Crystal, Functional, Remark, WF_eff [eV]
Mg3Al deposited on ZrO2, ML-r2SCAN meta-GGA, a learned potential made the glass; this method failed a lab check, 3.51
"W3Ta deposited on ZrO2, with 4.5 interfacial O atoms per nm²", ML-r2SCAN meta-GGA, a learned potential made the glass; this method failed a lab check, 4.09